These calculated values have been blurred a little, so none is exact

According to approximate HSE06, the Mg_Al substitutional defect immediately neighbouring a single C atom replacing N in wurtzite AlN has a location of ε(-1/-2) above the valence band edge of 3.19 eV.